formula	functional	remark	φ_Bn [eV]
NbCrN on a 6H-SiC (000-1) substrate	ML-r²SCAN with HSE06 band edges	this method failed a lab check	1.28
Y5Ge3 on a N-terminated diamond (100) substrate	ML-r²SCAN with HSE06 band edges	this method failed a lab check	3.50
TaPt3 on a ZnS (110) substrate	ML-r²SCAN with HSE06 band edges	this method failed a lab check	1.50
V5Si3 on a CdS (0001) substrate	ML-r²SCAN with HSE06 band edges	this method failed a lab check	-0.20
Zr5Pb3 on Ge(110)	ML-r²SCAN with HSE06 band edges	this method failed a lab check	0.54
TaPd3 on an AlGaAs2 (001) substrate	ML-r²SCAN with HSE06 band edges	this method failed a lab check	0.93
CuAl2 on a Si (100) substrate, with segregated S	ML-r²SCAN with HSE06 band edges	this method failed a lab check	0.42
YNi3 on a β-Ga2O3 (100) substrate	ML-r²SCAN with HSE06 band edges	this method failed a lab check	0.07
AuZn on an InGaP2 (110) substrate	ML-r²SCAN with HSE06 band edges	this method failed a lab check	1.06
LaPb3 on a 4H-SiC (0001) substrate	ML-r²SCAN with HSE06 band edges	this method failed a lab check	1.37
Hf2Ni on a ZnO (0001) substrate	ML-r²SCAN with HSE06 band edges	this method failed a lab check	-0.33
V2C on β-Ga2O3(100)	ML-r²SCAN with HSE06 band edges	this method failed a lab check	0.21
TaB2 on a ZnSe (001) substrate	ML-r²SCAN with HSE06 band edges	this method failed a lab check	1.03
NbNi3 on a Si (110) substrate, with segregated Sc	ML-r²SCAN with HSE06 band edges	this method failed a lab check	0.40
Lu5Si3 on Si(110), with segregated La	ML-r²SCAN with HSE06 band edges	this method failed a lab check	0.37
RhTe2 on an AlGaSb2 (001) substrate	ML-r²SCAN with HSE06 band edges	this method failed a lab check	0.58